Estimates for ideal, clean interfaces

| Crystal | Method | Separation work [J m-2] |
|---|---|---|
| orthorhombic PdS2 (001) on a monoclinic ZrO2 (111) substrate | ML-estimated r²SCAN+rVV10 | 0.4 |
| Fm-3m ZrC(100) on I4/m Nb4N5(001) | ML-estimated r²SCAN+rVV10 | 2.32 |